Within ML-r²SCAN on a learned potential's paths, Ni migration by the vacancy mechanism in MoNi3 [P63/mmc] (path: the easiest) is found to have an activation barrier for hopping of 1.44 eV.

Within ML-r²SCAN on a learned potential's paths, Ge vacancy migration in GeLa6Zn5 [No. 65] (path: the easiest) is found to have an activation barrier for hopping of 1.62 eV.

Within ML-r²SCAN on a learned potential's paths, Co vacancy migration in AcCCo [No. 131] (path: the easiest) is found to have an activation barrier for hopping of 1.84 eV.

Within ML-r²SCAN on a learned potential's paths, Ni migration by the vacancy mechanism in NiPt [P4/mmm] (path: the easiest) is found to have an activation barrier for hopping of 1.02 eV.